Surrogate-model predictions

According to estimated HSE06, the W_B-Cl_i complex in hexagonal BN (remark: shallow levels aren't counted) has a +3/+2 level relative to the VBM of 0.4 eV. At the surrogate HSE06 level, the Mo_Ga-N_O complex in beta-Ga2O3 (C2/m) (remark: shallow levels aren't counted) shows a position of the +2/+1 level above the VBM of 2.23 eV. According to surrogate HSE06, interstitial Mn in the first coordination shell of a single Sc atom replacing Hf in monoclinic HfO2 (remark: shallow levels aren't counted) has a transition level above valence band (+1/0) of 3.05 eV. According to surrogate HSE06, Ti substituting for Si next to Te at a site normally held by Si in diamond cubic Si (Fd-3m) (remark: shallow levels aren't counted) has a transition level for +1/0 relative to the VBM of 0.88 eV. According to ML-HSE06, a single Te atom replacing F and substitutional C on the F site on neighbouring sites in fluorite CaF2 (remark: shallow levels aren't counted) has a ε(+4/+2) − E_V of 3.99 eV. According to ML-HSE06, In at a Zr site beside I substituting for O in HfZrO4 (Pc) (an ordered alloy) (remark: shallow levels aren't counted) has a +4/+2 thermodynamic level (from VBM) of 0.79 eV.